Machine-learning estimates, not calculations

Compound; Method; Work of separation [J/m²]
HoTl(100)/cubic TaN(100) stack; ML-estimated r²SCAN+rVV10; 2.4
Fm-3m Au(111) on P6/mmm MgB2(10-10); ML-estimated r²SCAN+rVV10; 2.3
P-43m Cu3VS4(100) on Fm-3m NaCl(100); ML-estimated r²SCAN+rVV10; 0.6
InTe(111)/MgCu2(111) stack; ML-estimated r²SCAN+rVV10; 1.7